# Values estimated by a neural network for materials that may not exist

interface of β-AlIn0.25Ga0.75O3 with β-Al1.5In0.25Ga0.25O3, (010) orientation, at the in-plane lattice constant of β-Al0.5Ga1.5O3 by an ML model of a dielectric-dependent hybrid + SOC (remark: this method failed a lab check) -> CBO (second layer relative to the first layer) 0.36 eV
interface of SrZr0.25Sn0.75O3 with KNbO3, (001) orientation, at the in-plane lattice constant of LaInO3 by an ML model of a dielectric-dependent hybrid + SOC (remark: this method failed a lab check) -> CBO (second layer relative to the first layer) -1.73 eV
interface of NaTaO3 with BaTiO3, (001) orientation, at the in-plane lattice constant of LaAlO3 by an ML model of a dielectric-dependent hybrid + SOC (remark: this method failed a lab check) -> CBO (second layer relative to the first layer) -0.49 eV
BiGaO3/CaHfO3 on LSAT(001) by an ML model of a dielectric-dependent hybrid + SOC (remark: this method failed a lab check) -> CBO (second layer relative to the first layer) 2.22 eV
interface of K0.5Na0.5TaO3 with LaAl0.25In0.75O3, (001) orientation, at the in-plane lattice constant of BaSn0.25Ti0.75O3 by an ML model of a dielectric-dependent hybrid + SOC (remark: this method failed a lab check) -> CBO (second layer relative to the first layer) 1.76 eV
interface of β-Ga2O3 with β-AlIn0.25Ga0.75O3, (−201) orientation, at the in-plane lattice constant of β-Al1.5Ga0.5O3 by an ML model of a dielectric-dependent hybrid + SOC (remark: this method failed a lab check) -> CBO (second layer relative to the first layer) 0.61 eV
β-Al0.5Ga1.5O3/β-Al1.25In0.25Ga0.5O3 on β-Al1.5Ga0.5O3(−201) by an ML model of a dielectric-dependent hybrid + SOC (remark: this method failed a lab check) -> CBO (second layer relative to the first layer) 0.37 eV
interface of SrZrO3 with YScO3, (001) orientation, at the in-plane lattice constant of SrTiO3 by an ML model of a dielectric-dependent hybrid + SOC (remark: this method failed a lab check) -> CBO (second layer relative to the first layer) 1.42 eV
interface of La0.5Y0.5InO3 with LaAl0.25Y0.75O3, (001) orientation, at the in-plane lattice constant of NaNbO3 by an ML model of a dielectric-dependent hybrid + SOC (remark: this method failed a lab check) -> CBO (second layer relative to the first layer) 1.60 eV
interface of CaHfO3 with La0.5Bi0.5ScO3, (001) orientation, at the in-plane lattice constant of BiSc0.25In0.75O3 by an ML model of a dielectric-dependent hybrid + SOC (remark: this method failed a lab check) -> CBO (second layer relative to the first layer) -1.66 eV
interface of BaSn0.75Ti0.25O3 with BaZrO3, (001) orientation, at the in-plane lattice constant of BaSnO3 by an ML model of a dielectric-dependent hybrid + SOC (remark: this method failed a lab check) -> CBO (second layer relative to the first layer) 1.06 eV
interface of La0.5Bi0.5Ga0.5Sc0.5O3 with KTaO3, (001) orientation, at the in-plane lattice constant of SrZr0.25Ti0.75O3 by an ML model of a dielectric-dependent hybrid + SOC (remark: this method failed a lab check) -> CBO (second layer relative to the first layer) -1.04 eV
CaZr0.5Ge0.5O3/AgNbO3 on KTaO3(001) by an ML model of a dielectric-dependent hybrid + SOC (remark: this method failed a lab check) -> CBO (second layer relative to the first layer) -2.87 eV
LaScO3/Ba0.5Sr0.5Hf0.75Sn0.25O3 on PbHfO3(001) by an ML model of a dielectric-dependent hybrid + SOC (remark: this method failed a lab check) -> CBO (second layer relative to the first layer) -0.18 eV
interface of NaNbO3 with CaSn0.5Ge0.5O3, (001) orientation, at the in-plane lattice constant of BiAl0.75Sc0.25O3 by an ML model of a dielectric-dependent hybrid + SOC (remark: this method failed a lab check) -> CBO (second layer relative to the first layer) 0.93 eV
LaScO3/LaIn0.5Ga0.5O3 on Ca0.5Pb0.5Zr0.5Ge0.5O3(001) by an ML model of a dielectric-dependent hybrid + SOC (remark: this method failed a lab check) -> CBO (second layer relative to the first layer) -0.90 eV
interface of PbSnO3 with Sr0.5Pb0.5Zr0.5Ti0.5O3, (001) orientation, at the in-plane lattice constant of YScO3 by an ML model of a dielectric-dependent hybrid + SOC (remark: this method failed a lab check) -> CBO (second layer relative to the first layer) 0.53 eV
interface of β-AlGaO3 with β-Al0.25In0.25Ga1.5O3, (−201) orientation, at the in-plane lattice constant of β-Al0.75Ga1.25O3 by an ML model of a dielectric-dependent hybrid + SOC (remark: this method failed a lab check) -> CBO (second layer relative to the first layer) -0.81 eV
interface of β-AlGaO3 with β-Al0.75In0.25GaO3, (010) orientation, at the in-plane lattice constant of β-Al1.5In0.25Ga0.25O3 by an ML model of a dielectric-dependent hybrid + SOC (remark: this method failed a lab check) -> CBO (second layer relative to the first layer) -0.64 eV
SrHfO3/Sr0.5Ca0.5HfO3 on YInO3(001) by an ML model of a dielectric-dependent hybrid + SOC (remark: this method failed a lab check) -> CBO (second layer relative to the first layer) 0.15 eV
interface of LaAl0.25Sc0.75O3 with BaSnO3, (001) orientation, at the in-plane lattice constant of LaAl0.25Sc0.75O3 by an ML model of a dielectric-dependent hybrid + SOC (remark: this method failed a lab check) -> CBO (second layer relative to the first layer) -3.35 eV
interface of β-In2O3 with β-Al0.75In0.25GaO3, (010) orientation, at the in-plane lattice constant of β-Ga2O3 by an ML model of a dielectric-dependent hybrid + SOC (remark: this method failed a lab check) -> CBO (second layer relative to the first layer) 1.98 eV
interface of β-Al0.5In0.25Ga1.25O3 with β-Al1.25In0.25Ga0.5O3, (−201) orientation, at the in-plane lattice constant of β-Al0.5Ga1.5O3 by an ML model of a dielectric-dependent hybrid + SOC (remark: this method failed a lab check) -> CBO (second layer relative to the first layer) 0.51 eV
interface of PbHf0.75Ti0.25O3 with LaAlO3, (001) orientation, at the in-plane lattice constant of BiAl0.75Sc0.25O3 by an ML model of a dielectric-dependent hybrid + SOC (remark: this method failed a lab check) -> CBO (second layer relative to the first layer) 1.46 eV